monoclinic Fr2YbNdAg2Br6Cl4 [#15], (11-1) slab, from the bulk band edges by ML-hybrid DFT (HSE06) (remark: 4f levels left out) → IP 7.0 eV
BaZnV2O7 [Pnma] by ML-r²SCAN+U → formation energy from the elements -2.6 eV per atom
orthorhombic Sr2GaAlSe5 [#36], substitutional Pd impurity at the Sr site by ML-r²SCAN+rVV10 with HSE06 band edges (remark: further charges may be stable) → (-/0) charge transition level above the VBM 1.3 eV
tetragonal RbNa2PO4 [#121] by ML-r²SCAN+U → mh* 7 mₑ
orthorhombic NbAl2C3 [#71] by ML-r²SCAN+rVV10 → rigidity modulus 135 GPa
cubic La3Cu4Ga4 [#217] by ML-DFT (r2SCAN) → plasma frequency 2.7 eV
ErSb(100) on MnAs(10-10), fit 2 by ML-r²SCAN+rVV10 (remark: this method failed a lab check) → work of separation 0.8 J/m2
SrZr0.25Sn0.75O3/Sr0.5Ca0.5HfO3, coherently strained to (001)-oriented SrTiO3 by an ML model of a dielectric-dependent hybrid + SOC (remark: this method failed a lab check) → VBM of SrZr0.25Sn0.75O3 relative to Sr0.5Ca0.5HfO3 -0.2 eV
cubic indium disilicate (In2Si2O7) [#227], Si antisite on the In site by ML-r²SCAN with HSE06 band edges (remark: further charges may be stable) → (-/0) charge transition level above the VBM 4.1 eV
MgCl2(0001)/ZnCN2(110) heterostructure by ML-r²SCAN+rVV10 with HSE06 band edges → VBM of MgCl2 relative to ZnCN2 -1.7 eV
AlAs(110)–VPd2 interface by ML-r²SCAN with HSE06 band edges (remark: this method failed a lab check) → Ec − EF at the interface 0.9 eV
3C-SiC(110)–MoRh3 interface by ML-r²SCAN with HSE06 band edges (remark: this method failed a lab check) → Ec − EF at the interface 0.7 eV